# Values estimated by a neural network for materials that may not exist (not first-principles results)

With ML-r²SCAN with HSE06 band edges, we obtain for interstitial Ba in BaSrSnS3 (space group P3m1) (optimal growth conditions for forming the defect) (remark: further charges may be stable) a formation energy with Fermi level in mid gap of 3.81 eV.

Calculations on N at the O position in calcium gallate (space group Pnma) with an ML model of the study of a defect (r²SCAN, against HSE06's band edges) (remark: further charges may be stable) yield a defect's formation energy in mid-gap, under the growth that favours it of 2.31 eV.

Calculations on a Sr-on-As antisite in SrGa2As2 (space group P-1) (optimal growth conditions for forming the defect) with ML-r²SCAN+rVV10 with HSE06 band edges (remark: further charges may be stable) yield a formation energy with Fermi level in mid gap of 2.95 eV.

Calculations on Sb at the S position in CaY2S4 (space group Pnma) (optimal growth conditions for forming the defect) with ML-r²SCAN with HSE06 band edges (remark: further charges may be stable) yield a formation energy with Fermi level in mid gap of 1.72 eV.

With ML-r²SCAN with HSE06 band edges, we obtain for a Sb-on-Gd antisite in BaGd2Sb2O7 (space group R32) (optimal growth conditions for forming the defect) (remark: further charges may be stable) a formation energy with Fermi level in mid gap of 0.76 eV.

With ML-r²SCAN with HSE06 band edges, we obtain for Sm vacancy in SmAgS2 (space group P43212) (in the growth that favours it most) (remark: further charges may be stable) a formation energy with Fermi level in mid gap of 1.00 eV.

With ML-r²SCAN+rVV10 with HSE06 band edges, we obtain for Zn on Se's site in Mg2Zn3Se5 (space group C2/m) (in the growth that favours it most) (remark: further charges may be stable) a formation energy with Fermi level in mid gap of 2.26 eV.

Calculations on interstitial C in copper germanium sulfide (space group Cc) with an ML model of the study of a defect (r²SCAN, against HSE06's band edges) (remark: further charges may be stable) yield a defect's formation energy in mid-gap, under the growth that favours it of 3.86 eV.

With ML-r²SCAN with HSE06 band edges, we obtain for a S-on-Zn antisite in ordered Cd0.5Zn0.5S (space group Pmn2_1) (optimal growth conditions for forming the defect) (remark: further charges may be stable) a formation energy with Fermi level in mid gap of 1.93 eV.

With an ML model of the study of a defect (r²SCAN, against HSE06's band edges), we obtain for interstitial Mn in ReSbO6 (space group P4/mmm) (remark: further charges may be stable) a defect's formation energy in mid-gap, under the growth that favours it of -1.04 eV.

Calculations on Sc at the Mg position in Mg14HgCdSe16 (space group P4/mmm) with an ML model of the study of a defect (r²SCAN, against HSE06's band edges) (remark: further charges may be stable) yield a defect's formation energy in mid-gap, under the growth that favours it of -0.12 eV.

Calculations on a Zr-on-Te antisite in SrZr2TeO8 (space group Cmmm) (optimal growth conditions for forming the defect) with ML-r²SCAN with HSE06 band edges (remark: further charges may be stable) yield a formation energy with Fermi level in mid gap of 1.97 eV.